Predictions of a model fitted to DFT

Formula	Space group	System	Method	Remark	Result
SiO2/HfO2 (amorphous, oxide dipole layer with Sn/Ra = 75/25)	-	-	ML-r²SCAN	a learned potential made the glass; this method failed a lab check; the HfO2 is largely crystalline	gate threshold voltage shift -0.422 V
Li2 S4 Sn1 Sr1(110)	#121	from the bulk band edges	ML-r²SCAN+rVV10	-	E_vac − E_VBM 5.48 eV